Surrogate-model predictions

According to ML-predicted r2SCAN+rVV10, Pnnm FeAs2(101) on Pm-3m BaZrO3(100) has a work of separation of 1.22 J/m².
At the ML-predicted r2SCAN+rVV10 level, a film of cubic ZrRu(111) on tetragonal CuGaSe2(110) (remark: this method failed a lab check: work of separation) shows a work of separation of 2.63 J/m².
At the ML-predicted r2SCAN+rVV10 level, a film of monoclinic Ga2O3(100) on rhombohedral CuFeO2(01-12) shows a work of separation of 1.76 J/m².
According to ML-predicted r2SCAN+rVV10, a film of hexagonal BeO(0001)A on palmierite-type Sr3V2O8(0001) has a work of separation of 2.32 J/m².
At the ML-predicted r2SCAN+rVV10 level, I4/mcm Co2B(101) on Fm-3m Ag(100) shows a work of separation of 2.64 J/m².
At the ML-predicted r2SCAN+rVV10 level, a film of 3C-Ag(110) on monoclinic HgCdO2(11-1) (remark: this method failed a lab check: work of separation) shows a work of separation of 1.2 J/m².
At the ML-predicted r2SCAN+rVV10 level, a film of monoclinic Pt3Si(110) on cubic Na2Se(110) (remark: this method failed a lab check: work of separation) shows a work of separation of 1.17 J/m².
According to ML-predicted r2SCAN+rVV10, F-43m NiMnSb(111) on I4/mcm CuAl2(110) has a work of separation of 2.67 J/m².